Rough figures, taken from calculations and perturbed at random

hexagonal BN, V_{B}–C_{N} center; approximate hybrid DFT (HSE06) (remark: C_N–v_B(+2) can rearrange into a lower defect; C_N–v_B(+1) can rearrange into a lower defect; C_N–v_B can rearrange into a lower defect); transition level above valence band (+2/+1): 1.94 eV
bixbyite In2O3 [Ia-3], Sn_{In}–N_{O} center; approximate hybrid DFT (HSE06); transition level above valence band (+1/0): 0.98 eV
ordered Hf0.5Zr0.5O2 [Pc], V_{O}–C_{O} center, an ordered alloy; approximate hybrid DFT (HSE06); transition level above valence band (+2/0): 3.2 eV
alpha-CaF2, La_{Ca}–La_{Ca} center; approximate hybrid DFT (HSE06) (remark: the host may rearrange around La_Ca–La_Ca(-1); the host may rearrange around La_Ca–La_Ca(-2)); transition level above valence band (-1/-2): 9.64 eV
o-HfO2 [Pca21], Ta_{Hf}–Al_{Hf} center; approximate hybrid DFT (HSE06); transition level above valence band (+1/0): 0.51 eV
hexagonal La2O3 [P-3m1], Si on La's site next to Zr on La's site; approximate hybrid DFT (HSE06) (remark: the host may rearrange around Si_La–Zr_La(0)); transition level above valence band (+2/0): 4.21 eV
2H-Se2W, V_{W}–Cl_{Se} center; approximate hybrid DFT (HSE06) (remark: Cl_Se–v_W(-3) may not be converged; at or just beyond a band edge in HSE06); transition level above valence band (-2/-3): 1.09 eV
2H-AlN, V_{N}–Be_{Al} center; approximate hybrid DFT (HSE06); transition level above valence band (0/-1): 5.37 eV
diamond cubic Si [Fd-3m], V_{Si}–As_{Si} center; approximate hybrid DFT (HSE06); transition level above valence band (+1/0): 0.36 eV
zinc-blende TeZn, V_{Zn}–N_{Te} center; approximate hybrid DFT (HSE06) (remark: N_Te–v_Zn can rearrange into a lower defect); transition level above valence band (-2/-3): 1.4 eV
β-Ga2O3 [C2/m], Si_{Ga}–N_{O} center; approximate hybrid DFT (HSE06) (remark: the host may rearrange around N_O–Si_Ga(+6); N_O–Si_Ga(+6) may not be converged; N_O–Si_Ga(+5) is lower with its parts further apart; N_O–Si_Ga(+5) has rearranged away from the named sites; the host may rearrange around N_O–Si_Ga(+5); N_O–Si_Ga(+5) may not be converged); transition level above valence band (+6/+5): 0.83 eV
zinc-blende AsGa, Si_{As}–Mg_{Ga} center; approximate hybrid DFT (HSE06); transition level above valence band (-1/-2): 0.78 eV
α-quartz O2Si, Zr_{Si}–S_{O} center; approximate hybrid DFT (HSE06) (remark: the host may rearrange around S_O–Zr_Si(+2)); transition level above valence band (+2/+1): 1.33 eV
alpha-GaN, C_{N}–Al_{Ga} center; approximate hybrid DFT (HSE06); transition level above valence band (0/-1): 0.85 eV
tetragonal SrTiO3 [I4/mcm], F on O's site next to a vacancy of Sr; approximate hybrid DFT (HSE06) (remark: sensitive to the host's soft mode; the perfect host can distort, which the reference lacks; the host may rearrange around F_O–v_Sr(+2); a lower state of F_O–v_Sr(+2) may be missing); transition level above valence band (+2/-1): 0.65 eV
periclase (MgO), V_{Mg}–Sc_{Mg} center; approximate hybrid DFT (HSE06); transition level above valence band (+2/+1): 0.28 eV
corundum (Al2O3), C_{O}–C_{O} center; approximate hybrid DFT (HSE06) (remark: C_O–C_O(+4) may not be converged; the host may rearrange around C_O–C_O(+4); a level of C_O–C_O may be missing); transition level above valence band (+4/+2): 1.34 eV
bixbyite O3Y2, H_{i}–V_{O} center; approximate hybrid DFT (HSE06); transition level above valence band (-1/-2): 5.93 eV
GaInO4Zn [P2/m], V_{In}–Sn_{Ga} center, an ordered alloy; approximate hybrid DFT (HSE06) (remark: the host may rearrange around Sn_Ga–v_In(+1); Sn_Ga–v_In(-1) can rearrange into a lower defect; Sn_Ga–v_In can rearrange into a lower defect); transition level above valence band (+1/-1): 1.05 eV
2H-S2W [P63/mmc], V_{W}–C_{S} center; approximate hybrid DFT (HSE06); transition level above valence band (0/-1): 1.09 eV
baddeleyite (O2Zr), Nb_{Zr}–F_{O} center; approximate hybrid DFT (HSE06); transition level above valence band (+1/0): 3.98 eV
alpha-OSn [P4/nmm], V_{Sn}–K_{Sn} center; approximate hybrid DFT (HSE06) (remark: the host may rearrange around K_Sn–v_Sn(-1); at or just beyond a band edge in HSE06); transition level above valence band (-1/-3): -0.68 eV
zinc-blende GaP, H_{i}–Si_{Ga} center; approximate hybrid DFT (HSE06); transition level above valence band (+2/0): 0.57 eV
4H-CSi, V_{Si}–Al_{Si} center; approximate hybrid DFT (HSE06) (remark: Al_Si–v_Si(-4) may not be converged; Al_Si–v_Si can rearrange into a lower defect); transition level above valence band (-3/-4): 2.61 eV
beta-Si3N4 [P63/m], Hf on Si's site next to P on Si's site; approximate hybrid DFT (HSE06); transition level above valence band (-1/-3): 4.67 eV
hafnon (HfO4Si), V_{O}–F_{O} center; approximate hybrid DFT (HSE06); transition level above valence band (+1/-1): 6.09 eV
zinc-blende CdTe, P_{Te}–P_{Te} center; approximate hybrid DFT (HSE06) (remark: a lower state of P_Te–P_Te(+1) may be missing); transition level above valence band (+1/-2): 0.67 eV
molybdenite (MoS2) [P63/mmc], H_{i}–Ti_{Mo} center; approximate hybrid DFT (HSE06); transition level above valence band (0/-1): -0.52 eV
zincite (OZn), Na_{Zn}–Li_{Zn} center; approximate hybrid DFT (HSE06); transition level above valence band (-1/-2): 1.11 eV